Within ML-DFT (r2SCAN), NbZn12 (#139) is found to have a B_0 of 112 GPa.
Within ML-r2SCAN+U, the (110) surface of RaV4O11 (Cmc21) is found to have an E_vac − E_VBM of 7.77 eV.
Within ML-DFT (PBEsol), the Ti3Pt(310) surface (#223) is found to have a workfunction of 3.93 eV.
Within ML-r2SCAN with HSE06 band edges, a ScH2 contact to GaP (110) (remark: this method failed a lab check) is found to have an electron injection barrier of 1.02 eV.
amorphous Si44Co56 at 2.442 g/cm³ was studied in ML-r2SCAN+rVV10 (remark: a learned potential made the glass), where its Young's modulus (Y) equals 211 GPa.
Ba3Mg2Cu2As4 (#164) was studied in ML-DFT (r2SCAN), where its high-frequency dielectric constant equals 10.1.
rhombohedral GeSb2Te4 (0001) on top of scheelite-type SrZnF4 (001) was studied in ML-r2SCAN+rVV10 with HSE06 band edges, where its band offset VBM(film) − VBM(substrate) equals 5.30 eV.
The (010) surface of RhPd3SnSe (Pmn21) was studied in ML-RPBE, where its RPBE-calculated hydrogen adsorption energy ΔE_H* equals -0.16 eV.